Approximate values from a learned model for possibly hypothetical materials (not simulated directly):

crystal & theory & remark & electron barrier [eV] \\
\hline
Cu₃Au (100)/La₂TiO₅ (100), lattice match 3 & ML-r²SCAN+rVV10 with HSE06 band edges & this method failed a lab check & 1.4 \\
CoSi (110)/LiCoO₂ (101̄4) & ML-r²SCAN+rVV10 with HSE06 band edges & this method failed a lab check & 1.7 \\
MnPt (001)/TeO₃ (112̄0) & ML-r²SCAN+rVV10 with HSE06 band edges & this method failed a lab check & -0.2 \\
MoC (112̄0)/NaH (100) & ML-r²SCAN+rVV10 with HSE06 band edges & this method failed a lab check & 1.4 \\